# Machine-learning estimates (not first-principles results)

formula, symmetry, theory, distance to the next valence band of its spin [eV]
triclinic Ni7CoZn7BaO24, P-1, ML-r²SCAN+U, 0.044
monoclinic Fe2Na4Se5, P2_1/c, ML-r²SCAN+U, 0.004